Surrogate-model predictions

When the lutetium-vacancy pair (Lu_Hf–V_O) in polar orthorhombic hafnium oxide (No. 29) is calculated with ML-HSE06 (remark: shallow levels aren't counted), the transition level above valence band (+2/+1) is 0.35 eV.